Machine-learning estimates, not calculations

surrogate r2SCAN+rVV10 predicts that a film of ZrSe₃(001) (P2₁/m) on CsF(100) (Fm-3m) has a work of separation W_sep of 0.24 J/m².
surrogate r2SCAN+rVV10 predicts that a film of NiMnSb(111) (F-43m) on PbO(100) (Pbcm) (remark: this method failed a lab check: work of separation) has a work of separation W_sep of 1.03 J/m².
surrogate r2SCAN+rVV10 gives a film of HfRu(110) (Pm-3m) on LiPb(01-12) (R-3m) a work of separation W_sep of 2.05 J/m².
surrogate r2SCAN+rVV10 predicts that a film of Pt₂Si(112) (I4/mmm) on Cu(100) (Fm-3m) has a work of separation W_sep of 3.13 J/m².